{"compound": "CoBGaO4", "space_group": "Imma", "method": "ML-HSE06 hybrid DFT", "electronic permittivity": 3.68}
{"compound": "AgInW2O8", "space_group": "P2/c", "method": "ML-r2SCAN meta-GGA", "electronic permittivity by r2SCAN": 4.96}
{"compound": "Ba3PbSe4", "space_group": "Pmmm", "method": "ML-HSEsol", "electronic permittivity": 6.34}
{"compound": "BaGe6O13", "space_group": "P-1", "method": "ML-r2SCANh", "electronic permittivity": 3.31}